Throughout this document, values are a machine-learned model's estimates of what the named functional would produce, not calculations or measurements. Some random noise has been added.

Evaluating the pair dissociation energy (energy needed to split the neutral pair into isolated neutral defects) for the nearest-neighbour pair of substitutional Co on the Si site and an extra H atom between lattice sites in SiGe with ML-predicted HSE06 gives 2.2 eV.
With ML-predicted HSE06, the neutral-pair binding energy (positive when the pair is more stable than its separate neutral parts) for a pair of adjacent defects in SiGe (F-43m) comprising one Sb atom in place of a host Ge atom and the Se-on-Ge substitution is -0.1 eV.
With the ML-predicted HSE06 functional, the pair binding energy (energy of the isolated neutral defects minus that of the neutral pair) for SiGe (F-43m) containing an extra H atom between lattice sites and the H_i defect as nearest neighbours works out to 2.1 eV.
Within the ML-predicted HSE06 approximation, the binding energy (energy released when two neutral defects form a neutral pair) for the Ru_Si substitutional defect next to an extra Mn atom between lattice sites in SiGe, ordered as zinc blende (the real alloy is random) takes the value 1.51 eV.
Q: What is the ML-predicted HSE06 pair dissociation energy (energy needed to split the neutral pair into isolated neutral defects) for the nearest-neighbour pair of the Br_Ge substitutional defect and substitutional Sn in Ge? A: 0.8 eV.
The ML-predicted HSE06 prediction for the complex binding energy (sum of the two neutral formation energies minus that of the neutral pair) of Na substituting for Si and an extra Zn atom between lattice sites side by side in SiGe, ordered as zinc blende (the real alloy is random) is 4.04 eV.
Our ML-predicted HSE06 estimate of the cluster binding energy (isolated neutral vacancy and dopants minus the neutral cluster) for a complex of one vacancy and three Al and one In on adjoining lattice sites in Si (Fd-3m) is 5.1 eV.
ML-predicted HSE06 puts the capture energy (drop in energy on adding one neutral interstitial to the neutral cluster) for an interstitial Zr atom attached to the As4V complex in silicon at 1.42 eV.
The ML-predicted HSE06 number for the trapping energy (energy released when the neutral cluster binds one more neutral interstitial) of the defect in silicon made by adding Mn at an interstitial site to a vacant site bordered by three Sn in substitutional positions is 2.3 eV.
Note that the ML-predicted HSE06 defect-defect binding energy for P at a site normally held by Si and one Pd atom in an interstitial position side by side in silicon (remark: all defects neutral) is 0.39 eV.
The short answer is that the ML-predicted HSE06 pair binding strength (energy by which the neutral pair lies below its separate neutral constituents) for an interstitial Pd atom directly beside the Ti-on-Si substitution in Si (Fd-3m) is 2.4 eV.
The entry for a vacancy with one Bi and two Si on neighbouring lattice sites in germanium records the ML-predicted HSE06 total binding energy (neutral cluster relative to all its separate neutral parts, positive if bound) as 2.2 eV.
